Rough figures, taken from calculations and perturbed at random.

The valence band offset ΔEv (positive if lower in Ca3Ti2O7) for tetragonal bismuth oxychloride (001) on Ruddlesden-Popper Ca3Ti2O7(100), according to approximate r2SCAN+rVV10 with HSE06 band edges, is about -2.69 eV.
Approximate r2SCAN+rVV10 with HSE06 band edges valence band offset ΔEv (positive if lower in InSe) for cubic gallium phosphide (111)B on rhombohedral indium monoselenide (0001): -0.46 eV.
Going by approximate r2SCAN+rVV10 with HSE06 band edges, the valence band offset ΔEv (positive if lower in Na2Te) for I4/mcm SrS2(001) on Fm-3m Na2Te(111) should be -1.74 eV.
Approximate r2SCAN+rVV10 with HSE06 band edges | orthorhombic strontium bismuth tantalate (100) on cubic gallium arsenide (100) | valence band offset ΔEv (positive if lower in GaAs) | about -2.44 eV
Using approximate r2SCAN+rVV10 with HSE06 band edges, we find that the valence band offset ΔEv (positive if lower in K2PtCl6) for monoclinic zirconia(11-1) on cubic potassium hexachloroplatinate (100) is about 1.1 eV.
When rhombohedral CuRhO2(01-12) on monoclinic Cu2SiS3(010) is treated with approximate r2SCAN+rVV10 with HSE06 band edges, the valence band offset ΔEv (positive if lower in Cu2SiS3) is about 0.06 eV.
In this work, the valence band offset ΔEv (positive if lower in Pb2O3) for rock-salt magnesium oxide (100) on monoclinic lead sesquioxide (10-1) at the approximate r2SCAN+rVV10 with HSE06 band edges level is about -0.3 eV.
For reference, the approximate r2SCAN+rVV10 with HSE06 band edges valence band offset ΔEv (positive if lower in RbYS2) for cubic gallium antimonide (110) on rhombohedral RbYS2(10-14) is about 1.59 eV.
The valence band offset ΔEv (positive if lower in NdBO3) that approximate r2SCAN+rVV10 with HSE06 band edges assigns to cubic barium telluride (100) on aragonite-type neodymium orthoborate (101) (remark: 4f levels left out) is about 2.62 eV.
Estimated valence band offset ΔEv (positive if lower in Si) for cubic barium zirconate (100) on cubic silicon(100) (approximate r2SCAN+rVV10 with HSE06 band edges): about -2.6 eV.
The short answer is that the approximate r2SCAN+rVV10 with HSE06 band edges valence band offset ΔEv (positive if lower in LaAsTe) for Fm-3m KCl(100) on Pnma LaAsTe(101) is -3.73 eV.
With the approximate r2SCAN+rVV10 with HSE06 band edges functional, the valence band offset ΔEv (positive if lower in BaTiO3) for P21/m HfSe3(001) on P4mm BaTiO3(100) works out to -0.12 eV.
